Surrogate-model predictions

HfO2 (Pca21), nearest-neighbor pair of a Li interstitial and a K atom at an interstitial site / ML-predicted HSE06 (remark: shallow levels aren't counted) / transition level above valence band (+2/0) 5.22 eV